Estimates, from a fitted model

For each compound: ML-estimated Debye temperature [K]; ML-estimated atomic volume Ω [Å³]
Pb3InCe5 is 165 31.5
TePdO2 is 268 15.18
V2TiMo is 374 15.00
Y0.9Er0.1SiAu is 302 20.0
Fm-3m Fe0.24Ir0.76 is 370 13.68
PdNb2Si is 390 15.68
Bi2Na is 123 31.0
Nb0.42Zr0.58 is 187 21.0
Er7Se2O2 is 249 20.8
MgI2O10 is 253 16.20
Cu4GaHo is 331 14.53
PtMnCo is 326 13.56
Pnma PrGaPt0.97Sn0.03 is 206 20.8
Pnma AgK is 143 34.7
LaAs2Ir2 is 264 18.40
TiIr2Sn is 279 15.55